SbTe [P-3m1], Sb–Te antisite pair, charge: 0; ML-r²SCAN+rVV10; formation energy of a close antisite pair: 0.29 eV